# ML estimates for materials that may not exist (not first-principles results)

[an ML model of a dielectric-dependent hybrid + spin-orbit coupling] junction between β-Al0.75In0.5Ga0.75O3 and β-Al0.25In0.25Ga1.5O3 on β-AlIn0.5Ga0.5O3(010) (remark: this method failed a lab check): electron barrier from β-Al0.75In0.5Ga0.75O3 into β-Al0.25In0.25Ga1.5O3 = 0.00 eV
[an ML model of a dielectric-dependent hybrid + spin-orbit coupling] junction between KNbO3 and BiScO3 on KSbO3(001) (remark: this method failed a lab check): electron barrier from KNbO3 into BiScO3 = 1.35 eV
[an ML model of a dielectric-dependent hybrid + spin-orbit coupling] junction between PbSn0.75Ti0.25O3 and PbZr0.5Ti0.5O3 on SrTiO3(001) (remark: this method failed a lab check): electron barrier from PbSn0.75Ti0.25O3 into PbZr0.5Ti0.5O3 = 0.07 eV
[an ML model of a dielectric-dependent hybrid + spin-orbit coupling] junction between β-Al0.75In0.25GaO3 and β-AlGaO3 on β-Al0.5Ga1.5O3(010) (remark: this method failed a lab check): electron barrier from β-Al0.75In0.25GaO3 into β-AlGaO3 = 0.62 eV
[an ML model of a dielectric-dependent hybrid + spin-orbit coupling] Ba0.5Ca0.5HfO3/AgTaO3 on LaScO3(001) (remark: this method failed a lab check): electron barrier from Ba0.5Ca0.5HfO3 into AgTaO3 = -1.84 eV
[an ML model of a dielectric-dependent hybrid + spin-orbit coupling] junction between BaTiO3 and Ca0.5Pb0.5ZrO3 on BaTiO3(001) (remark: this method failed a lab check): electron barrier from BaTiO3 into Ca0.5Pb0.5ZrO3 = 1.98 eV
[an ML model of a dielectric-dependent hybrid + spin-orbit coupling] β-Al1.5In0.5O3/β-Al1.5Ga0.5O3 on β-AlIn0.25Ga0.75O3(010) (remark: this method failed a lab check): electron barrier from β-Al1.5In0.5O3 into β-Al1.5Ga0.5O3 = 0.71 eV
[an ML model of a dielectric-dependent hybrid + spin-orbit coupling] junction between LaAlO3 and La0.5Y0.5AlO3 on LaScO3(001) (remark: this method failed a lab check): electron barrier from LaAlO3 into La0.5Y0.5AlO3 = 1.03 eV
[an ML model of a dielectric-dependent hybrid + spin-orbit coupling] BiGaO3/K0.5Ag0.5Ta0.5Nb0.5O3 on SrTiO3(001) (remark: this method failed a lab check): electron barrier from BiGaO3 into K0.5Ag0.5Ta0.5Nb0.5O3 = -0.64 eV
[an ML model of a dielectric-dependent hybrid + spin-orbit coupling] junction between β-(Al0.625Ga0.375)2O3 and β-Ga2O3 on β-Ga2O3(001) (remark: this method failed a lab check): electron barrier from β-Al1.25Ga0.75O3 into β-Ga2O3 = -1.10 eV
[an ML model of a dielectric-dependent hybrid + spin-orbit coupling] NaTaO3/BiScO3 on SrTiO3(001) (remark: this method failed a lab check): electron barrier from NaTaO3 into BiScO3 = 0.27 eV
[an ML model of a dielectric-dependent hybrid + spin-orbit coupling] junction between SrGeO3 and YAl0.5Sc0.5O3 on La0.5Bi0.5Al0.25Sc0.75O3(001) (remark: this method failed a lab check): electron barrier from SrGeO3 into YAl0.5Sc0.5O3 = 3.95 eV
[an ML model of a dielectric-dependent hybrid + spin-orbit coupling] junction between β-(Al0.375Ga0.625)2O3 and β-(Al0.75In0.25)2O3 on β-Ga2O3(−201) (remark: this method failed a lab check): electron barrier from β-Al0.75Ga1.25O3 into β-Al1.5In0.5O3 = 0.43 eV
[an ML model of a dielectric-dependent hybrid + spin-orbit coupling] junction between PbGeO3 and CaTiO3 on BiAlO3(001) (remark: this method failed a lab check): electron barrier from PbGeO3 into CaTiO3 = 2.14 eV
[an ML model of a dielectric-dependent hybrid + spin-orbit coupling] β-AlIn0.5Ga0.5O3/β-In0.5Ga1.5O3 on β-Ga2O3(−201) (remark: this method failed a lab check): electron barrier from β-AlIn0.5Ga0.5O3 into β-In0.5Ga1.5O3 = -0.46 eV
[an ML model of a dielectric-dependent hybrid + spin-orbit coupling] junction between NaTa0.25Nb0.75O3 and BaSnO3 on SrTiO3(001) (remark: this method failed a lab check): electron barrier from NaTa0.25Nb0.75O3 into BaSnO3 = -0.18 eV
[an ML model of a dielectric-dependent hybrid + spin-orbit coupling] junction between PbTiO3 and PbZr0.25Ge0.75O3 on SrZr0.5Sn0.5O3(001) (remark: this method failed a lab check): electron barrier from PbTiO3 into PbZr0.25Ge0.75O3 = 0.43 eV
[an ML model of a dielectric-dependent hybrid + spin-orbit coupling] junction between CaSnO3 and K0.5Na0.5TaO3 on Sr0.5Pb0.5HfO3(001) (remark: this method failed a lab check): electron barrier from CaSnO3 into K0.5Na0.5TaO3 = -0.11 eV
[an ML model of a dielectric-dependent hybrid + spin-orbit coupling] junction between Ca0.5Pb0.5Zr0.5Hf0.5O3 and LaInO3 on LaGa0.75Sc0.25O3(001) (remark: this method failed a lab check): electron barrier from Ca0.5Pb0.5Zr0.5Hf0.5O3 into LaInO3 = -0.29 eV
[an ML model of a dielectric-dependent hybrid + spin-orbit coupling] junction between La0.5Y0.5ScO3 and YInO3 on La0.5Bi0.5GaO3(001) (remark: this method failed a lab check): electron barrier from La0.5Y0.5ScO3 into YInO3 = -1.30 eV
[an ML model of a dielectric-dependent hybrid + spin-orbit coupling] β-Ga2O3/β-Al1.5Ga0.5O3 on β-Ga2O3(001) (remark: this method failed a lab check): electron barrier from β-Ga2O3 into β-Al1.5Ga0.5O3 = 1.26 eV
[an ML model of a dielectric-dependent hybrid + spin-orbit coupling] junction between Sr0.5Ca0.5HfO3 and AgNbO3 on PrScO3(001) (remark: this method failed a lab check): electron barrier from Sr0.5Ca0.5HfO3 into AgNbO3 = -2.98 eV
[an ML model of a dielectric-dependent hybrid + spin-orbit coupling] β-Al0.75Ga1.25O3/β-AlIn0.5Ga0.5O3 on β-Al0.5Ga1.5O3(001) (remark: this method failed a lab check): electron barrier from β-Al0.75Ga1.25O3 into β-AlIn0.5Ga0.5O3 = -0.56 eV
[an ML model of a dielectric-dependent hybrid + spin-orbit coupling] junction between β-Al0.25In0.25Ga1.5O3 and β-Al0.75In0.5Ga0.75O3 on β-AlGaO3(010) (remark: this method failed a lab check): electron barrier from β-Al0.25In0.25Ga1.5O3 into β-Al0.75In0.5Ga0.75O3 = -0.08 eV
[an ML model of a dielectric-dependent hybrid + spin-orbit coupling] Ba0.5Pb0.5Zr0.5Ti0.5O3/Sr0.5Ca0.5HfO3 on SrTiO3(001) (remark: this method failed a lab check): electron barrier from Ba0.5Pb0.5Zr0.5Ti0.5O3 into Sr0.5Ca0.5HfO3 = 2.01 eV
[an ML model of a dielectric-dependent hybrid + spin-orbit coupling] junction between Ba0.5Pb0.5ZrO3 and Sr0.5Ca0.5ZrO3 on CaZr0.75Ti0.25O3(001) (remark: this method failed a lab check): electron barrier from Ba0.5Pb0.5ZrO3 into Sr0.5Ca0.5ZrO3 = 1.02 eV
[an ML model of a dielectric-dependent hybrid + spin-orbit coupling] junction between β-(Al0.75Ga0.25)2O3 and β-AlIn0.25Ga0.75O3 on β-Al0.5Ga1.5O3(−201) (remark: this method failed a lab check): electron barrier from β-Al1.5Ga0.5O3 into β-AlIn0.25Ga0.75O3 = -0.62 eV
[an ML model of a dielectric-dependent hybrid + spin-orbit coupling] β-Al0.75In0.5Ga0.75O3/β-In0.25Ga1.75O3 on β-Al0.75Ga1.25O3(−201) (remark: this method failed a lab check): electron barrier from β-Al0.75In0.5Ga0.75O3 into β-In0.25Ga1.75O3 = -0.20 eV
[an ML model of a dielectric-dependent hybrid + spin-orbit coupling] junction between Sr0.5Ca0.5SnO3 and BaZrO3 on Ca0.5Pb0.5HfO3(001) (remark: this method failed a lab check): electron barrier from Sr0.5Ca0.5SnO3 into BaZrO3 = 1.06 eV
[an ML model of a dielectric-dependent hybrid + spin-orbit coupling] La0.5Bi0.5InO3/AgNbO3 on BaTiO3(001) (remark: this method failed a lab check): electron barrier from La0.5Bi0.5InO3 into AgNbO3 = -1.72 eV
[an ML model of a dielectric-dependent hybrid + spin-orbit coupling] junction between PbHfO3 and KTaO3 on Sr0.5Pb0.5SnO3(001) (remark: this method failed a lab check): electron barrier from PbHfO3 into KTaO3 = -0.51 eV
[an ML model of a dielectric-dependent hybrid + spin-orbit coupling] junction between β-Al1.5In0.25Ga0.25O3 and β-AlGaO3 on β-Al0.75Ga1.25O3(010) (remark: this method failed a lab check): electron barrier from β-Al1.5In0.25Ga0.25O3 into β-AlGaO3 = 0.17 eV